Machine-learning estimates, not calculations

a β-Mo2N(101)/tetragonal RbN3(001) junction was studied in ML-r2SCAN+rVV10 (remark: this method failed a lab check: work of separation), where its work of separation (WoS) equals 1.02 J/m^2.
P63/mmc Ru(0001) on P63/mcm Sc5Si3(0001) was studied in ML-r2SCAN+rVV10, where its work of separation (WoS) equals 3.9 J/m^2.
Within ML-r2SCAN+rVV10, a cubic Pd3Sn(100)/perovskite Ti3AlC(100) junction is found to have a work of separation (WoS) of 4.86 J/m^2.
Within ML-r2SCAN+rVV10, I4/mmm ZrH2(101) on F-43m BAs(111)B (remark: this method failed a lab check: work of separation) is found to have a work of separation (WoS) of 2.17 J/m^2.
a hexagonal Nb2AlC(0001)/cubic ScPt3(100) junction was studied in ML-r2SCAN+rVV10, where its work of separation (WoS) equals 5.75 J/m^2.
Within ML-r2SCAN+rVV10, a cubic PdCu3(110)/orthorhombic TiGe2(010) junction is found to have a work of separation (WoS) of 2.96 J/m^2.
a monoclinic Nb2Se3(10-1)/cubic NiMnSb(110) junction was studied in ML-r2SCAN+rVV10, where its work of separation (WoS) equals 1.01 J/m^2.
a monoclinic BaBiO3(10-1)/zinc-blende AlSb(110) junction was studied in ML-r2SCAN+rVV10, where its work of separation (WoS) equals 2.28 J/m^2.
Within ML-r2SCAN+rVV10, P4/nmm ThOS(001) on Pa-3 RuS2(100) is found to have a work of separation (WoS) of 1.66 J/m^2.
I4/mcm Fe2B(001) on I41/a ZrGeO4(001) was studied in ML-r2SCAN+rVV10 (remark: this method failed a lab check: work of separation), where its work of separation (WoS) equals 2.01 J/m^2.
a rhombohedral Ni3S2(10-11)/tetragonal Ba4As2O(001) junction was studied in ML-r2SCAN+rVV10 (remark: this method failed a lab check: work of separation), where its work of separation (WoS) equals 0.87 J/m^2.
Within ML-r2SCAN+rVV10, a tetragonal Hf2Ge(112)/cubic LiBr(100) junction (remark: this method failed a lab check: work of separation) is found to have a work of separation (WoS) of 0.63 J/m^2.